Calculated results with some random noise added

Task: estimate the approximate HSE06 result for Se at a Si site next to Zn at a Si site in diamond cubic Si [Fd-3m] (remark: at or just beyond a band edge in HSE06).
Answer: location of ε(0/-1) above the valence band edge 1.32 eV

Q: What does approximate HSE06 give for interstitial Sb diffusion in HfZrO4 [Pc] (ordered ferroelectric, charge +5) (remark: The r2SCAN search in the smaller supercell gave a path whose top lies 0.3 eV above this path's highest saddle in that same cell; In r2SCAN the search met a form with two or more host atoms on other elements' sites, 2.4 eV under the path's top)?
A: The migration barrier (within the (0 1 0) plane) is 2.69 eV.

Task: estimate the approximate HSE06 result for the -2 state of Ge_C–V_C pair in C (diamond-cubic).
Answer: activation energy for migration (in all three dimensions) 8.4 eV

Q: What does approximate r2SCAN give for Mg interstitial carrying total charge +2 in Ge (diamond-cubic)?
A: The migration barrier (in all three dimensions) is 0.27 eV.

Q: What does approximate HSE06 give for B occupying one C site and Al at a site normally held by Si side by side in 4H-SiC [P63mc]?
A: The transition level for +4/0 relative to the VBM is 0.41 eV.

Task: estimate the approximate HSE06 result for a nearest-neighbor pair of a vacant As site and a Si_Ga substitution in zinc-blende GaAs (remark: Si_Ga–v_As(-1) can rearrange into a lower defect; Si_Ga–v_As(-2) can rearrange into a lower defect; Si_Ga–v_As can rearrange into a lower defect; at or just beyond a band edge in HSE06).
Answer: -1/-2 thermodynamic level below the CBM -0.32 eV

Task: estimate the approximate HSE06 result for Li substituting for Ga paired with an extra, interstitial Be atom in wurtzite GaN (remark: Li_Ga–Be_i can rearrange into a lower defect).
Answer: binding energy (Fermi level at the valence band's top) 2.32 eV

Q: What does approximate HSE06 give for C on O's site next to Si on Hf's site in monoclinic HfO2 [P21/c]?
A: The binding energy of the +2 complex is 3.64 eV.

Q: What does approximate HSE06 give for one F atom in place of a host O atom as a nearest neighbour of B substituting for Si in HfSiO4 [I41/amd]?
A: The neutral-state association energy is 6.93 eV.

Q: What does approximate r2SCAN give for diffusing Au interstitials, q = +1 in Al2O3 (corundum)?
A: The energy barrier for diffusion (excluding formation) (in all three dimensions) is 1.04 eV.

Task: estimate the approximate HSE06 result for a complex of one Ga atom in place of a host Sb atom and Ga occupying one Sb site at nearest-neighbour separation in zinc-blende GaSb.
Answer: binding energy when E_F lies at the conduction band's bottom -0.7 eV

Q: What does approximate HSE06 give for Cr_int in the 0 charge state in ZnTe [F-43m] (zinc-blende, unpaired electrons: 4) (remark: The search reached its limit of time before it had tried every likely hop, so a lower path is likelier than usual; In r2SCAN, at the highest saddle, a mostly filled level lies 0.15 eV above the host's conduction edge, so with that method's gap the defect may not hold this charge there; The lowest form's or the saddle's largest moves, in the smaller cell and then in HSE06, add up to over 0.8 Å, so HSE06's value is less sure)?
A: The activation energy for migration (in all three dimensions) is 1.17 eV.

Q: What does approximate HSE06 give for F on S's site next to Ti on Mo's site in 2H-MoS2 [P63/mmc]?
A: The ε(0/-1) − E_V is 0.18 eV.

Q: What does approximate HSE06 give for a vacant In site in bixbyite In2O3 (remark: v_In(+2) can rearrange into a lower defect; the host may rearrange around v_In(+2); the host may rearrange around v_In(+1))?
A: The thermodynamic charge transition level (+2/+1) from the valence band is 0.77 eV.

Q: What does approximate HSE06 give for Si on Zr's site next to interstitial F in monoclinic ZrO2 [P21/c] (remark: Si_Zr–F_i can rearrange into a lower defect; F_i can rearrange into a lower defect)?
A: The binding energy of the pair in charge state -1 is 1.21 eV.

Q: What does approximate r2SCAN give for Ar(i), q = 0 in YF3 [Pnma] (orthorhombic) (remark: In r2SCAN another form that isn't compact lies up to 0.2 eV below the one that the barrier counts from)?
A: The migration barrier (along [0 1 0]) is 0.08 eV.

Q: What does approximate HSE06 give for a complex of P on the Si sublattice and N on the O sublattice at nearest-neighbour separation in α-quartz SiO2 [P3221]?
A: The neutral-state association energy is 5.17 eV.

Q: What does approximate HSE06 give for H migration by the interstitial mechanism in Ga2O3 [C2/m] (β-phase, charge +1)?
A: The migration barrier (along [0 1 0]) is 0.25 eV.

Q: What does approximate HSE06 give for mobile interstitial Mn in charge state +3 in GeO2 (rutile, unpaired electrons: 4)?
A: The energy barrier for diffusion (excluding formation) (along [0 0 1]) is 0.69 eV.

Q: What does approximate HSE06 give for Cl on S's site in tungstenite (WS2) [P63/mmc]?
A: The location of ε(+1/0) above the valence band edge is 1.29 eV.

Q: What does approximate HSE06 give for the Al_Ga-V_In complex in crystalline InGaZnO4, with Ga and Zn ordered in rows (remark: the host may rearrange around Al_Ga–v_In(0); Al_Ga–v_In can rearrange into a lower defect; the host may rearrange around v_In(0))?
A: The reaction energy gain for Al_Ga(0) + v_In(0) → Al_Ga–v_In(0) is 0 eV.

Q: What does approximate HSE06 give for chlorine at a selenium site next to a missing selenium atom in 2H-WSe2?
A: The binding energy (positive if they attract) (between neutral defects) is 0.8 eV.

Task: estimate the approximate HSE06 result for Pt_i [+2] in LaAlO3 [R-3c] (rhombohedral).
Answer: kinetic barrier to long-range diffusion (in all three dimensions) 3.83 eV

Task: estimate the approximate HSE06 result for B on Al's site next to Hf on Al's site in wurtzite AlN.
Answer: transition level below conduction band (+1/0) 0.8 eV